Surrogate-model predictions

[ML-r2SCAN+rVV10] Fm-3m Cu(100) on P63/mmc SrAgP(0001) (remark: this method failed a lab check: work of separation): ideal work of separation (W_sep) = 1.95 J/m2
[ML-r2SCAN+rVV10] I-42d ZnSiAs2(110) on F-43m GaP(110): ideal work of separation (W_sep) = 1.93 J/m2
[ML-r2SCAN+rVV10] Fd-3m MgCu2(100) on P-31m CdAs2O6(10-12) (remark: this method failed a lab check: work of separation): ideal work of separation (W_sep) = 2.84 J/m2
[ML-r2SCAN+rVV10] tetragonal Cu₂ZnGeS₄ (110) covered by orthorhombic Hf₃AlN (010) (remark: this method failed a lab check: work of separation): ideal work of separation (W_sep) = 3.04 J/m2
[ML-r2SCAN+rVV10] cubic Bi₄Si₃O₁₂ (100) covered by cubic Ni₃Ge (110) (remark: this method failed a lab check: work of separation): ideal work of separation (W_sep) = 1.61 J/m2
[ML-r2SCAN+rVV10] Pm-3m CuAu3(110) on Cmcm YGe3(010): ideal work of separation (W_sep) = 3.02 J/m2
[ML-r2SCAN+rVV10] Fm-3m ScAs(100) on Im-3m Cs(100): ideal work of separation (W_sep) = 0.64 J/m2
[ML-r2SCAN+rVV10] trigonal MgI₂ (0001) covered by orthorhombic PtGe (001) (remark: this method failed a lab check: work of separation): ideal work of separation (W_sep) = 0.24 J/m2
[ML-r2SCAN+rVV10] Cmcm YGe3(010) on Fd-3m LaRu2(111): ideal work of separation (W_sep) = 2.83 J/m2
[ML-r2SCAN+rVV10] monoclinic As₂Te₃ (100) covered by tetragonal MoSi₂ (101) (remark: this method failed a lab check: work of separation): ideal work of separation (W_sep) = 1.34 J/m2
[ML-r2SCAN+rVV10] cubic ScAuSn (110) covered by orthorhombic Sb₂Se₃ (100): ideal work of separation (W_sep) = 1.12 J/m2
[ML-r2SCAN+rVV10] Pnma IrGe(011) on I4/m Nb5Te4(110): ideal work of separation (W_sep) = 1.25 J/m2
[ML-r2SCAN+rVV10] CrB-type NiB (010) covered by rhombohedral MoB₂ (101̄1): ideal work of separation (W_sep) = 4.01 J/m2
[ML-r2SCAN+rVV10] cubic InP (110) covered by TaN (101̄0) [P6̄m2] (remark: this method failed a lab check: work of separation): ideal work of separation (W_sep) = 0.53 J/m2
[ML-r2SCAN+rVV10] orthorhombic CaCl₂ (100) covered by monoclinic CuAl (112̄) (remark: this method failed a lab check: work of separation): ideal work of separation (W_sep) = 0.49 J/m2
[ML-r2SCAN+rVV10] Ibam Ba2ZnAs2(110) on P21/c NdCuS2(001): ideal work of separation (W_sep) = 0.86 J/m2
[ML-r2SCAN+rVV10] cubic SrZrO₃ (100) covered by orthorhombic PtGe (001) (remark: this method failed a lab check: work of separation): ideal work of separation (W_sep) = 1.15 J/m2
[ML-r2SCAN+rVV10] orthorhombic Sr₂SnS₄ (010) covered by tetragonal LiOH (001): ideal work of separation (W_sep) = 0.47 J/m2
[ML-r2SCAN+rVV10] cubic GaAs (111)A covered by orthorhombic ZrPtGe (001) (remark: this method failed a lab check: work of separation): ideal work of separation (W_sep) = 2.12 J/m2
[ML-r2SCAN+rVV10] cubic YZn (110) covered by rhombohedral LiPb (112̄0): ideal work of separation (W_sep) = 1.75 J/m2
[ML-r2SCAN+rVV10] hexagonal NbAu₂ (112̄0) covered by orthorhombic Y₄C₅ (100): ideal work of separation (W_sep) = 2.12 J/m2
[ML-r2SCAN+rVV10] tetragonal MnIr (112) covered by orthorhombic HfSi (001): ideal work of separation (W_sep) = 3.87 J/m2
[ML-r2SCAN+rVV10] cubic TlBr (110) covered by cubic HfW₂ (110) (remark: this method failed a lab check: work of separation): ideal work of separation (W_sep) = 1.63 J/m2
[ML-r2SCAN+rVV10] trigonal Ti₂O (101̄0) covered by orthorhombic Mo₂C (010): ideal work of separation (W_sep) = 5.27 J/m2
[ML-r2SCAN+rVV10] rhombohedral SmSI (0001) covered by rhombohedral Ni₃S₂ (101̄1) (remark: this method failed a lab check: work of separation): ideal work of separation (W_sep) = 0.33 J/m2
[ML-r2SCAN+rVV10] marcasite-type NiSb₂ (101) covered by cubic V₃Si (100): ideal work of separation (W_sep) = 2.95 J/m2
[ML-r2SCAN+rVV10] rhombohedral Al₄C₃ (0001) covered by hexagonal V₂AlC (0001) (remark: this method failed a lab check: work of separation): ideal work of separation (W_sep) = 2.37 J/m2
[ML-r2SCAN+rVV10] orthorhombic IrGe (011) covered by orthorhombic V₂B₃ (010): ideal work of separation (W_sep) = 4.05 J/m2
[ML-r2SCAN+rVV10] Pbam Ru5Si3(010) on Cmc21 Rb2Se3(010) (remark: this method failed a lab check: work of separation): ideal work of separation (W_sep) = 1.15 J/m2
[ML-r2SCAN+rVV10] hexagonal GaS (0001) covered by tetragonal CoSn₂ (101) (remark: this method failed a lab check: work of separation): ideal work of separation (W_sep) = 0.24 J/m2
[ML-r2SCAN+rVV10] P6/mmm TiB2(10-11) on I-42d CuGaSe2(101) (remark: this method failed a lab check: work of separation): ideal work of separation (W_sep) = 1.66 J/m2
[ML-r2SCAN+rVV10] trigonal SiO₂ (011̄1) covered by CuAu-type NbIr (100) (remark: this method failed a lab check: work of separation): ideal work of separation (W_sep) = 2.72 J/m2